Estimates for ideal, clean interfaces

We ran ML-estimated r2SCAN+rVV10 on the Ir2P(110)/Ca3GeO(121) interface (remark: this method failed a lab check: work of separation) and found that its interface separation energy is 2.09 J/m².
We ran ML-estimated r2SCAN+rVV10 on P63/mmc PtSn(10-10) on F-43m ZnS(100) (remark: this method failed a lab check: work of separation) and found that its interface separation energy is 1.24 J/m².
When the Mg2Ge(110)/Ga2Te5(101) interface is calculated with ML-estimated r2SCAN+rVV10, the interface separation energy is 0.84 J/m².
When the NdB6(111)/Hf2S(10-10) interface is calculated with ML-estimated r2SCAN+rVV10, the interface separation energy is 1.59 J/m².
We ran ML-estimated r2SCAN+rVV10 on the CoGa3(001)/CuAu(101) interface and found that its interface separation energy is 2.54 J/m².
When the TaN(10-11) (P-6m2)/Zr5Si3(10-10) interface is calculated with ML-estimated r2SCAN+rVV10, the interface separation energy is 3.78 J/m².
We ran ML-estimated r2SCAN+rVV10 on the CuSbS2(001)/Ba2ZnO3(001) interface and found that its interface separation energy is 0.83 J/m².
When the Au(111)/ThRh3(111) interface is calculated with ML-estimated r2SCAN+rVV10, the interface separation energy is 3.17 J/m².
When Fm-3m Co2MnGa(110) on Pnma P2O5(100) is calculated with ML-estimated r2SCAN+rVV10 (remark: this method failed a lab check: work of separation), the interface separation energy is 0.55 J/m².
When the CaMg2As2(0001)/InP(111)B interface is calculated with ML-estimated r2SCAN+rVV10, the interface separation energy is 1.27 J/m².
We ran ML-estimated r2SCAN+rVV10 on the Nd(0001)/HfRu(111) interface and found that its interface separation energy is 3.46 J/m².
When Fm-3m RbH(110) on P3221 SiO2(10-11) is calculated with ML-estimated r2SCAN+rVV10, the interface separation energy is 1.84 J/m².
We ran ML-estimated r2SCAN+rVV10 on Ta2Si(112) covered by Li(110) (remark: this method has passed no lab check, and failed one on pairs that react) and found that its work of interfacial separation per unit area is 2.12 J/m².
We ran ML-estimated r2SCAN+rVV10 on P63/mmc PtSn(10-11) on P63/mmc NbSe2(0001) and found that its interface separation energy is 1.17 J/m².
We ran ML-estimated r2SCAN+rVV10 on the HfB2(10-11)/ThRh3(100) interface and found that its interface separation energy is 5.22 J/m².
When the Be(0001)/tetragonal PbTiO3(100) interface is calculated with ML-estimated r2SCAN+rVV10 (remark: this method failed a lab check: work of separation), the interface separation energy is 1.34 J/m².
We ran ML-estimated r2SCAN+rVV10 on the Ba2ZnSb2(110)/KDyS2(0001) interface and found that its interface separation energy is 0.63 J/m².
We ran ML-estimated r2SCAN+rVV10 on Pm-3m ThRh3(111) on P63/mmc Pt2B(0001) and found that its interface separation energy is 3.95 J/m².
When the Ta5N6(0001)/Cs(100) interface is calculated with ML-estimated r2SCAN+rVV10, the interface separation energy is 0.81 J/m².
We ran ML-estimated r2SCAN+rVV10 on the Ti3SiC2(0001)/YGe(001) interface and found that its interface separation energy is 2.64 J/m².
We ran ML-estimated r2SCAN+rVV10 on P6/mmm FeSn(10-10) on I41/a BaAu2O4(110) (remark: this method failed a lab check: work of separation) and found that its interface separation energy is 2.59 J/m².
We ran ML-estimated r2SCAN+rVV10 on Si-terminated CoSi(111) covered by Re(0001) (remark: this method has passed no lab check, and failed one on pairs that react) and found that its work of interfacial separation per unit area is 4.32 J/m².
When Al(111) on ZnF2(100) (rutile structure) is calculated with ML-estimated r2SCAN+rVV10 (remark: this method has passed no lab check, and failed one on pairs that react), the work of interfacial separation per unit area is 0.95 J/m².
When Na2O(111) covered by Cu3Au(111) is calculated with ML-estimated r2SCAN+rVV10 (remark: this method failed a lab check: a work of adhesion's change between two substrates), the work of interfacial separation per unit area is 0.61 J/m².